Machine-learning estimates, not calculations

crystal & functional & remark & work of separation [J/m²] \\
\hline
fcc Ni(111) on top of tetragonal VNi$_{3}$(101) & surrogate r2SCAN+rVV10 & - & 5.03 \\
CuZn(110)/Mo$_{2}$B(101) (CuAl2 structure) & surrogate r2SCAN+rVV10 & this method has passed no lab check, and failed one on pairs that react & 3.5 \\
hexagonal Tm(0001) on top of hexagonal Ta$_{2}$GaC(0001) & surrogate r2SCAN+rVV10 & - & 3.77 \\
P4/mmm TiAl(001) on F-43m AlSb(110) & surrogate r2SCAN+rVV10 & this method failed a lab check: work of separation & 2.64 \\
I-42d SiO2(100) on R-3m SrZrN2(10-14) & surrogate r2SCAN+rVV10 & - & 1.79 \\
rhombohedral Ti$_{5}$Al$_{2}$C$_{3}$(0001) on top of α-B$_{6}$O(10-11) & surrogate r2SCAN+rVV10 & this method failed a lab check: work of separation & 5.6 \\
rhombohedral KPrO$_{2}$(0001) on top of hexagonal ZnS(10-10) [4H polytype] & surrogate r2SCAN+rVV10 & - & 0.59 \\
hexagonal Cr$_{2}$AlC(0001) on top of trigonal AgScSe$_{2}$(10-12) & surrogate r2SCAN+rVV10 & this method failed a lab check: work of separation & 2.4 \\
tetragonal Nb$_{4}$N$_{5}$(001) on top of tetragonal AcOCl(001) & surrogate r2SCAN+rVV10 & this method failed a lab check: work of separation & 0.45 \\
Im-3m Li(110) on P6/mmm YSi2(11-20) & surrogate r2SCAN+rVV10 & - & 1.5 \\
hexagonal K$_{3}$Sb(0001) on top of antifluorite K$_{2}$Te(111) & surrogate r2SCAN+rVV10 & - & 0.42 \\
post-perovskite CaPtO$_{3}$(110) on top of cubic C(100) & surrogate r2SCAN+rVV10 & - & 3.48 \\
orthorhombic YGe$_{3}$(010) on top of cubic ScSe(100) & surrogate r2SCAN+rVV10 & - & 2.34 \\
hexagonal La(0001) on top of rhombohedral B$_{13}$C$_{2}$(0001) & surrogate r2SCAN+rVV10 & - & 3.65 \\
hexagonal NiSb(10-11) on top of tetragonal Zr$_{3}$Te(101) & surrogate r2SCAN+rVV10 & - & 3.02 \\
Pmmn Ag3Sn(100) on R-3m LiRhO2(10-14) & surrogate r2SCAN+rVV10 & this method failed a lab check: work of separation & 1.43 \\